Formula; Space group; Theory; Surface energy per unit area [J/m²]
(0001)-oriented Cu5Ge3 surface; P63/mcm; ML-DFT-PBEsol; 0.8